# Surrogate-model predictions for possibly hypothetical materials (not simulated directly)

Calculations on Mn1 Mo1 O6 Ra2 in Fm-3m with ML-HSE06 yield a predicted band gap of 2.48 eV.
With ML-HSE06, we obtain for the S self-interstitial in Hf1 S4 Sn2 in Pbam (remark: further charges may be stable) a transition level above valence band (0/-1) of 1.01 eV.
With ML-r2SCAN with HSE06 band edges, we obtain for Pb on the Te site in Pb1 Te4 Y2 in P2/m (remark: further charges may be stable) a transition level above valence band (0/-1) of 0.76 eV.
With ML-r2SCAN, we obtain for Be2 O4 Pt1 in P4322 (remark: without LO-TO splitting) a highest zone-center phonon frequency of 863 cm-1.
Calculations on amorphous In0.13Ge0.15Se0.72 with ML-r2SCAN+rVV10 (remark: a learned potential made the glass) yield a Young's modulus of 18.6 GPa.
With ML-HSE06, we obtain for Ca1 La2 S4 in I-42d an electronic permittivity of 6.33.
Calculations on amorphous Si53Hf47 oxide with ML-r2SCAN (remark: a learned potential made the glass) yield a static dielectric constant of 8.6.
Calculations on Co on Cu's site in YCuO2 in P63/mmc with ML-r2SCAN with HSE06 band edges (remark: further charges may be stable) yield a transition level above valence band (+1/0) of 1.18 eV.
With ML-r2SCAN, we obtain for As1 H2 O4 Rb1 in Fdd2 a mean electron effective mass of 0.52 m_e.
Calculations on interstitial H in BaPt2S3 in P41212 with ML-r2SCAN with HSE06 band edges (remark: further charges may be stable) yield a transition level above valence band (0/-1) of 1.49 eV.
With ML-r2SCANh, we obtain for Gd1 H7 Mg1 Rb2 in C2/m a formation energy of -0.39 eV/atom.
Calculations on KNbO3/Ba0.5Ca0.5ZrO3 grown on Ba0.5Pb0.5HfO3(001) with an ML model of a dielectric-dependent hybrid + spin-orbit coupling (remark: this method failed a lab check) yield a hole barrier from the first layer into the second of 0.75 eV.
Calculations on Ag4 As1 K2 Na6 P3 in P-3m1 with ML-DD-r2SCANH with spin-orbit coupling yield a predicted band gap of 1.50 eV.
With ML-r2SCAN+rVV10, we obtain for cubic RhSi (100) deposited on tetragonal ZnGa2Se4 (100) (remark: this method failed a lab check) a work of separation of 0.69 J/m².
With ML-r2SCAN+rVV10, we obtain for FrBrCl2 in I-4c2 a hole mass of 3.06 m_e.
Calculations on the (010) surface plane of C7 Cr2 Y5 in Cmmm with ML-r2SCAN yield a work function of 2.65 eV.
Calculations on amorphous Sb40Si41Te14Se5 with ML-r2SCAN+rVV10 (remark: a learned potential made the glass) yield a formation energy of 0.11 eV/atom.
Calculations on F6 Fr2 Ni1 Rb1 in I4/mmm with ML-r2SCAN+U yield a bulk modulus of 33.3 GPa.
Calculations on the (11-20) surface plane of Mn1 Pd2 S6 V1 in P-31c with ML-r2SCAN yield a work function of 5.63 eV.
Calculations on the (001) surface plane of Mg1 Pd1 Zr4 in P4/mmm with ML-r2SCAN yield a work function of 3.60 eV.
Calculations on a film of cubic HoAs (100) on rhombohedral BaGeF6 (11-20) with ML-r2SCAN+rVV10 with HSE06 band edges (remark: this method failed a lab check; 4f levels left out) yield an electron barrier of 1.41 eV.
Calculations on tetragonal MgH2 (100) deposited on hexagonal ZnS (10-10) [4H polytype] with ML-r2SCAN+rVV10 (remark: this method failed a lab check) yield a work of separation of 0.74 J/m².
Calculations on crystalline Ti3WC4 on amorphous ZrO2 with ML-r2SCAN (remark: a learned potential made the glass) yield a unrelaxed work of separation of 1.60 J/m².
Calculations on a film of cubic CoSi2 (110) on triclinic HfZrO4 (001) [baddeleyite (001)], lattice match 2 with ML-r2SCAN+rVV10 with HSE06 band edges (remark: this method failed a lab check) yield an electron barrier of 1.44 eV.